Values estimated by a neural network for known or invented materials

[ML-r2SCAN+rVV10] YB2(11-20) (P6/mmm)/Pd(100) (Fm-3m): contact potential difference = -2.05 eV
[ML-r2SCAN+rVV10] TaAs(101) (I41md)/MgB2(10-11) (P6/mmm): contact potential difference = 1.09 eV
[ML-r2SCAN+rVV10] P6/mmm YSi2(10-11) on P42/mnm RuO2(110): contact potential difference = -1.43 eV
[ML-r2SCAN+rVV10] Sb(0001) (R-3m)/CrB(010) (Cmcm): contact potential difference = -0.01 eV
[ML-r2SCAN+rVV10] Li(100) (Im-3m)/Pt2Si(101) (I4/mmm), fit 2: contact potential difference = -2.00 eV
[ML-r2SCAN+rVV10] Y2C3(100) (I-43d)/TaNi3(010) (Pmmn): contact potential difference = -1.64 eV
[ML-r2SCAN+rVV10] P6/mmm YSi2(10-10) on Pnma NiSn(001): contact potential difference = 0.21 eV
[ML-r2SCAN+rVV10] MoP2(010) (Cmc21)/Zn(0001) (P63/mmc): contact potential difference = 0.75 eV
[ML-r2SCAN+rVV10] SrNbO3(010) (Pnma)/FePt(101) (P4/mmm): contact potential difference = -2.76 eV
[ML-r2SCAN+rVV10] Pm-3m CoGa(110) on P4/mmm NbRu(101): contact potential difference = 0.43 eV
[ML-r2SCAN+rVV10] Ru(10-10) (P63/mmc)/Ru(0001) (P63/mmc): contact potential difference = -0.28 eV
[ML-r2SCAN+rVV10] BaMoO3(100) (Pm-3m)/Cu3Ge(100) (Pmmn): contact potential difference = -1.82 eV